Calculated results with some random noise added

We ran approximate r2SCAN on vacancy-mediated Be diffusion in ZnS (F-43m) (zinc-blende, on Zn's site, paired with a vacancy of Zn, charge -2) and found that its migration barrier (in all three dimensions) is 1.75 eV.
When yttrium replacing an aluminum atom next to a vacancy on the aluminum site in alpha-Al2O3 (R-3c) is calculated with approximate HSE06 (remark: Y_Al–v_Al can rearrange into a lower defect; v_Al can rearrange into a lower defect), the binding energy (positive if they attract) (between neutral defects) is 1.04 eV.